Machine-learning estimates, not calculations

Hf migration by the interstitial mechanism in ZrO2 (space group P42/nmc) (tetragonal, charge +2) was studied in surrogate DFT-r2SCAN, where its migration barrier equals 2.39 eV.
Vacancy-assisted diffusion of substitutional calcium on silicon sites in 4H-SiC (space group P6₃mc) (q = -2) was studied in estimated DFT-r2SCAN, where its migration barrier equals 3.86 eV.
Within surrogate DFT-HSE06, bromine diffusing interstitially in rhombohedral YOF (space group R3̄m) (q = -1) is found to have a migration barrier of 1.46 eV.
Within estimated DFT-HSE06, vacancy-assisted diffusion of substitutional sulfur on nitrogen sites in wurtzite AlN (space group P6₃mc) (q = +4) is found to have a migration barrier of 2.92 eV.
Within ML-estimated DFT-r2SCAN, vacancy-assisted diffusion of substitutional phosphorus on zirconium sites in rock-salt ZrN (space group Fm3̄m) is found to have a migration barrier of 2.91 eV.
Silicon diffusing interstitially in zinc-blende GaSb (space group F4̄3m) (q = 0) was studied in ML-estimated DFT-r2SCAN, where its migration barrier equals 0.57 eV.
Within ML-DFT-r2SCAN, rhenium diffusing interstitially in β-Ga₂O₃ (space group C2/m) (q = +3) is found to have a migration barrier of 1.2 eV.
Tungsten diffusing interstitially in rutile TiO₂ (space group P4₂/mnm) (q = +2) was studied in ML-DFT-r2SCAN, where its migration barrier equals 1.86 eV.
Within ML-DFT-r2SCAN, Nb migration by the vacancy mechanism in MgO (space group Fm-3m) (rock-salt, on Mg's site, paired with a vacancy of Mg, charge +1) is found to have a migration barrier of 3.52 eV.
Within ML-estimated DFT-r2SCAN, bromine diffusing interstitially in diamond-cubic Ge (space group Fd3̄m) (q = -1) is found to have a migration barrier of 1.17 eV.
Molybdenum diffusing interstitially in zinc-blende CdTe (space group F4̄3m) (q = +1) was studied in surrogate DFT-HSE06, where its migration barrier equals 0.93 eV.
Within surrogate DFT-r2SCAN, manganese diffusing interstitially in zircon-type HfSiO₄ (space group I4₁/amd) (q = +1) is found to have a migration barrier of 0.56 eV.
Within ML-estimated DFT-r2SCAN, P migration by the interstitial mechanism in HfO2 (space group Pca21) (polar orthorhombic, charge +1) is found to have a migration barrier of 1.1 eV.
Within surrogate DFT-HSE06, hafnium diffusing interstitially in zinc-blende ZnSe (space group F4̄3m) (q = +4) is found to have a migration barrier of 1.69 eV.
Within ML-DFT-HSE06, vacancy-assisted diffusion of substitutional oxygen on arsenic sites in zinc-blende GaAs (space group F4̄3m) (q = -2) is found to have a migration barrier of 2.71 eV.
Within estimated DFT-r2SCAN, nitrogen diffusing interstitially in bixbyite Sc₂O₃ (space group Ia3̄) (q = +1) is found to have a migration barrier of 1.55 eV.
Al migration by the vacancy mechanism in NiSi (space group Pnma) (orthorhombic, on Si's site, paired with a vacancy of Si) was studied in ML-DFT-r2SCAN, where its migration barrier equals 1.7 eV.
Within estimated DFT-r2SCAN, Mn migration by the interstitial mechanism in SnO (space group P4/nmm) (tetragonal, charge +2) is found to have a migration barrier of 0.63 eV.
Within ML-DFT-r2SCAN, vacancy-assisted diffusion of substitutional tungsten on zinc sites in zinc-blende ZnS (space group F4̄3m) (q = 0) is found to have a migration barrier of 2 eV.
Within ML-predicted DFT-r2SCAN, iron diffusing interstitially in rutile SnO₂ (space group P4₂/mnm) (q = +3) is found to have a migration barrier of 0.64 eV.
Chromium diffusing interstitially in hexagonal BN (space group P6₃/mmc) (q = +2) was studied in estimated DFT-r2SCAN, where its migration barrier equals 0.44 eV.
Within ML-DFT-r2SCAN, tungsten diffusing interstitially in α-quartz GeO₂ (space group P3₁21) (q = +6) is found to have a migration barrier of 1.8 eV.
Within ML-DFT-r2SCAN, I migration by the vacancy mechanism in Y3Al5O12 (space group Ia-3d) (garnet, on O's site, paired with a vacancy of O, charge +3) is found to have a migration barrier of 2.43 eV.
Within surrogate DFT-HSE06, vacancy-assisted diffusion of substitutional tantalum on aluminum sites in zinc-blende AlAs (space group F4̄3m) (q = -1) is found to have a migration barrier of 2.02 eV.
Within surrogate DFT-HSE06, Ta migration by the interstitial mechanism in GaN (space group P63mc) (wurtzite, charge +4) is found to have a migration barrier of 1.65 eV.
Within ML-estimated DFT-HSE06, tantalum diffusing interstitially in orthorhombic Si₂N₂O (space group Cmc2₁) (q = 0) is found to have a migration barrier of 0.97 eV.